ML estimates for known or invented materials (not first-principles results):

Formula  Space group  Case  Functional  Remark  Result
P63/mmc Zr2InN(0001) on P63mc AlN(0001)A, fit 2  -  -  ML-r²SCAN+rVV10 with HSE06 band edges  this method failed a lab check  electron barrier 2.66 eV
Ge/ZnMgS (Zn fraction 0.3125) on a (001) GaAs substrate  -  -  ML-HSE06 + spin-orbit coupling  this method failed a lab check  hole barrier from the first layer into the second 2.47 eV
tetragonal Sc2Sr  I4/mmm  -  ML-r2SCAN  -  energy of formation 0.18 eV/atom
a-Ga13Si19Te53Se15  -  -  an ML model of a learned potential  -  density 4.45 g/cm³
trigonal V4C3Al2(0001) surface  P-3m1  -  ML-r2SCAN  -  work function 4.30 eV
AgZnBSe3  Cc  -  ML-DD-r²SCANH with spin-orbit coupling  -  predicted band gap 2.57 eV
Ga(010) contact to monolayer InSe  -  -  ML-r²SCAN+rVV10 with HSE06 band edges  this method failed a lab check  electron barrier 0.28 eV
HfPd3 in contact with GaN(000-1)  -  -  ML-r2SCAN  -  interface energy 1.68 J/m²
R-3m YOF(01-12) on P63/mmc MoSe2(0001)  -  -  ML-r²SCAN+rVV10 with HSE06 band edges  -  valence offset (film less substrate) -2.34 eV
a-Ga0.7Ge0.3O1.65–GaN interface  -  -  ML-r²SCAN with hybrid band edges  a learned potential made the glass; this method failed a lab check  electron barrier 0.59 eV
rhombohedral CaTl2S2  R-3m  Vac_Tl migration, ion charge: 1, path: the easiest  ML-r²SCAN on a learned potential's paths  -  migration barrier 0.66 eV
monoclinic UFr2O2S2(20-1) surface  C2/m  from the bulk band edges  ML-HSE06  -  ionization energy 4.82 eV